Surrogate-model predictions

formula, method, remark, ideal work of separation [J m-2]
film of trigonal Ni₂In₃ (01-11) on cubic CaTe (100), estimated r2SCAN+rVV10, this method failed a lab check: work of separation, 0.6
film of hexagonal AlB₂ (0001) on hexagonal NbGe₂ (0001), estimated r2SCAN+rVV10, -, 3.2
film of cubic Co (100) on orthorhombic DyCl₃ (010), estimated r2SCAN+rVV10, this method failed a lab check: work of separation, 0.7
film of tetragonal ThCl₄ (101) on tetragonal ZnSnAs₂ (110), estimated r2SCAN+rVV10, -, 0.3
Ir (111) on BaO-ended BaTiO₃ (001), estimated r2SCAN+rVV10, this method failed a lab check: a work of adhesion's change between two substrates, 1
Cmce CoGe2(110) on P63/mmc Dy(0001), estimated r2SCAN+rVV10, -, 3.4
film of tetragonal TaMoN (001) on cubic NaCl (110), estimated r2SCAN+rVV10, this method failed a lab check: work of separation, 0.6
film of tetragonal NiF₂ (100) on rhombohedral NaRhO₂ (10-14), estimated r2SCAN+rVV10, -, 1
film of monoclinic ScTaO₄ (11-1) on tetragonal MgGeP₂ (101), estimated r2SCAN+rVV10, -, 1
film of tetragonal Mo₂B (001) on rhombohedral BiI₃ (0001), estimated r2SCAN+rVV10, this method failed a lab check: work of separation, 1.4
film of W (110) (Im-3m) on hexagonal WN (10-12), estimated r2SCAN+rVV10, -, 5.3
film of hexagonal PtSn (10-10) on orthorhombic TaNi₃ (010), estimated r2SCAN+rVV10, -, 3.2
film of hexagonal Mg (0001) on tetragonal Ga₂AsP (100) [zincblende (110)], estimated r2SCAN+rVV10, this method failed a lab check: work of separation, 1.2
film of cubic ZrIr₃ (111) on tetragonal Mo₅Si₃ (101), estimated r2SCAN+rVV10, -, 4.9
film of orthorhombic Ru₄Si₃ (001) on tetragonal CaWO₄ (101), estimated r2SCAN+rVV10, this method failed a lab check: work of separation, 0.9
film of cubic CoSi₂ (110) on cubic ZrO₂ (110), estimated r2SCAN+rVV10, this method failed a lab check: work of separation, 1.7
film of tetragonal Hf₂Ge (112) on tetragonal YSi₂ (103), estimated r2SCAN+rVV10, -, 2.7
film of cubic LaNi₂ (110) on cubic Ti₃AlC (110), estimated r2SCAN+rVV10, -, 3.8
film of hexagonal LaZn₅ (10-10) on cubic CdF₂ (111), estimated r2SCAN+rVV10, this method failed a lab check: work of separation, 1.9
film of cubic Ti₃AlC (100) on cubic SnF₃ (110), estimated r2SCAN+rVV10, this method failed a lab check: work of separation, 2.2
film of tetragonal CrO₂ (101) on trigonal Ni₂In₃ (10-10), estimated r2SCAN+rVV10, -, 2
film of cubic Au (110) on tetragonal Zr₃Te (101), estimated r2SCAN+rVV10, -, 3.1
Im-3m W(111) on P3121 BeF2(10-10), estimated r2SCAN+rVV10, this method failed a lab check: work of separation, 0.8
film of hexagonal Ti₃SiC₂ (0001) on cubic PdSb₂ (100), estimated r2SCAN+rVV10, -, 3